Estimates for ideal, clean interfaces

D03-ordered Fe3Al(100)/hexagonal Ru2B3(10-12) by ML-r2SCAN+rVV10 → work of separation 5.05 J/m²
cubic ZrN(100)/tetragonal ZnF2(101) by ML-r2SCAN+rVV10 (remark: this method failed a lab check: work of separation) → work of separation 1.73 J/m²
I41/a CaZnF4(001) on Fm-3m HfO2(110) by ML-r2SCAN+rVV10 → work of separation 1.6 J/m²
orthorhombic MoP2(010)/α-Li2O(111) by ML-r2SCAN+rVV10 (remark: this method failed a lab check: work of separation) → work of separation 0.37 J/m²
Sr(111)/IrSi(011) stack by ML-r2SCAN+rVV10 (remark: this method has passed no lab check, and failed one on pairs that react) → work of separation 2.42 J/m²
Os(0001)/PdSi(111) stack by ML-r2SCAN+rVV10 (remark: this method has passed no lab check, and failed one on pairs that react) → work of separation 3.95 J/m²
orthorhombic Mo2C(010)/face-centered cubic Pt(110) by ML-r2SCAN+rVV10 → work of separation 4.9 J/m²
CsCl-type ErMg(110)/cubic Cs2TeCl6(110) by ML-r2SCAN+rVV10 (remark: this method failed a lab check: work of separation) → work of separation 2.46 J/m²
Pm-3m PrMg(110) on Immm Ti3B4(001) by ML-r2SCAN+rVV10 → work of separation 2 J/m²
rhombohedral Bi4Se3(0001)/cubic BaF2(110) by ML-r2SCAN+rVV10 (remark: this method failed a lab check: work of separation) → work of separation 0.2 J/m²
F-43m BP(111)A on F-43m GaN(111)A by ML-r2SCAN+rVV10 → work of separation 4.25 J/m²
body-centered cubic Na(100)/orthorhombic VB(111) by ML-r2SCAN+rVV10 → work of separation 1.23 J/m²
cubic YIr2(110)/cubic HfB12(100) by ML-r2SCAN+rVV10 → work of separation 4.5 J/m²
Pm-3m RuAl(110) on P21/m ZrS3(001) by ML-r2SCAN+rVV10 (remark: this method failed a lab check: work of separation) → work of separation 1.7 J/m²
orthorhombic GeS(001)/cubic Cs2PbCl6(100) by ML-r2SCAN+rVV10 → work of separation 0.19 J/m²
cubic IrP3(100)/cubic BaO(100) by ML-r2SCAN+rVV10 → work of separation 1.14 J/m²